Estimated by a model fitted to DFT

Sc3InN(110) on SiC(110) (F-43m)
functional: ML-r2SCAN+rVV10
remark: this method failed a lab check: work of separation
work of separation (WoS): 3 J/m^2